Output of a DFT surrogate for known or invented materials:

Formula & Space group & Case & Functional & Result \\
\hline
Cu2MgSiO4 & Pmn2_1 & Cu diffusion via vacancies, ion charge: 1, path: the easiest & ML-r2SCAN on a learned potential's paths & migration barrier 0.49 eV \\
Cd2Cu4Ge9TeS18 & I-4 & - & ML-r2SCAN and r2SCAN+rVV10 & electronic permittivity 7.57 \\